Machine-learning estimates, not calculations

## TiNiSn(110) covered by Cu(110)
ML-estimated r2SCAN+rVV10 results
remark: this method failed a lab check: work of separation
work of separation W_sep: 2.93 J/m^2

## Pnma ScAlO3(100) on F-43m BN(110)
ML-estimated r2SCAN+rVV10 results
work of separation W_sep: 2.06 J/m^2